Properties predicted by machine learning for possibly hypothetical materials (not simulated directly)

Bi2Ni2S5 (space group P-3, No. 147) / ML-r²SCAN+rVV10 / lattice contribution to the thermal conductivity at 300 K (directional average, single isotope per element, r2SCAN + BTE) 2.03 W m⁻¹ K⁻¹
Mg6As2PI3 (space group C2/m, No. 12) / ML-r²SCAN+rVV10 / CBM effective mass 0.35 mₑ
Mg3TaO6 (space group P1, No. 1) / ML-DFT (r2SCAN) (remark: without LO-TO splitting) / highest phonon wavenumber at q = 0 (without LO–TO splitting) 809 cm^-1
P impurity in Rh at T = 600 K / ML-DFT (r2SCAN) / grain-boundary segregation free energy ΔG_seg -1.48 eV
CsAgMgTe2 (space group I-4m2, No. 119), (105) facet / ML-r²SCAN+rVV10 / surface energy γ 0.39 J/m²
Y2CoOs3Si4 (space group P4mm) / ML-DFT (r2SCAN) / Drude plasma frequency 4.14 eV
Mg2ZnP2 (space group Ibca, No. 73), phosphorus-site vacancy / ML-hybrid DFT (HSE06) (remark: further charges may be stable) / E(+1/0) - E_VBM 1.42 eV
Y7B3 (space group P63mc) / ML-DFT-PBEsol / bulk elastic modulus 55 GPa
Sc3In3N2O2F20 (space group P1, No. 1), (102) facet / ML-DFT (r2SCAN) / ionization potential (IP) 8.45 eV
film of Pd2Si on AlAs (001) / ML-DFT (r2SCAN) / interface energy 0.99 J/m²
Ba2BiV3O11 (space group P-1, No. 2), molybdenum on the vanadium site / ML-hybrid DFT (HSE06) (remark: further charges may be stable) / E(+1/0) - E_VBM 3.11 eV
glassy lutetium-germanium-selenium (41 at.% Lu, 25 at.% Ge and 34 at.% Se) / ML-DFT (r2SCAN) (remark: a learned potential made the glass) / static relative permittivity 17.7
Ca2ScGa3SnS9 (space group P21/m) / ML-DFT (r2SCAN) / predicted energy gap 1.81 eV
glassy Si-La-Ti-O (cation ratio Si:La:Ti = 54:23:23) / ML-r²SCAN with HSE06's shift (remark: a learned potential made the glass; this method failed a lab check) / predicted Tauc bandgap E_g 4.59 eV
BaWO4 (001)–TiN (001) interface / ML-r²SCAN+rVV10 (remark: this method failed a lab check) / interfacial work of separation 0.73 J/m²
Ni8Rh2Co (space group C2/m, No. 12) / ML-hybrid DFT (HSE06) / predicted energy gap 0.00 eV